Approximate values from a learned model for possibly hypothetical materials (not simulated directly)

When monoclinic La$_{13}$Y$_3$O$_{24}$ [C2, No. 5] is calculated with ML-r²SCAN, the effective hole mass is 5.8 m_e.
When monoclinic Sr$_2$InRhO$_6$ [P2$_1$/m, No. 11] is calculated with ML-r²SCAN, the effective hole mass is 4.6 m_e.
We ran ML-r²SCAN on orthorhombic Tl$_2$PbCu(AsO$_2$)$_6$ [Fmmm, No. 69] and found that its effective hole mass is 3.9 m_e.
We ran ML-r2SCAN+rVV10 on monoclinic KPb$_5$LuO$_{12}$ [C2/m, No. 12] and found that its effective hole mass is 4.8 m_e.
When Ba2YFe2GaO7 [Cc] is calculated with ML-r2SCAN+U, the effective hole mass is 8.7 m_e.
We ran ML-r2SCAN+rVV10 on CrAsSe3 [Pnma] and found that its effective hole mass is 1.02 m_e.
We ran ML-r²SCAN on triclinic La$_6$MgSi$_2$Se$_7$S$_7$ [P-1, No. 2] and found that its effective hole mass is 1.63 m_e.
We ran ML-r2SCAN+rVV10 on TlAgScCl6 [C2] and found that its effective hole mass is 3.5 m_e.
When rhombohedral KNa$_2$LiSn$_4$Cl$_{12}$ [R3, No. 146] is calculated with ML-r2SCAN+rVV10, the effective hole mass is 3.23 m_e.
When orthorhombic Ca$_2$LaNbN$_4$ [Pmn2$_1$, No. 31] is calculated with ML-r²SCAN, the effective hole mass is 2.17 m_e.
We ran ML-r2SCAN+U on Mg3Ti3Te2O16 [Cm] and found that its effective hole mass is 4.9 m_e.
When rhombohedral Sr$_2$AuP [R-3m, No. 166] is calculated with ML-r2SCAN+rVV10, the effective hole mass is 4.5 m_e.
When Cs2MnSe2 [P42/m] is calculated with ML-HSE06 with spin-orbit coupling where it matters, averaged at 300 K, over all directions, the average effective mass of holes with the HSE06 hybrid functional is 6.9 m_e.
When Cd4Al6O12Te [I-43m] is calculated with ML-r2SCAN+rVV10, the effective hole mass is 14.6 m_e.
When tetragonal La$_3$BiO$_6$ [I4/m, No. 87] is calculated with ML-r²SCAN, the effective hole mass is 2.61 m_e.
When Y2O2Se [P-3m1] is calculated with ML-r²SCAN, the effective hole mass is 0.85 m_e.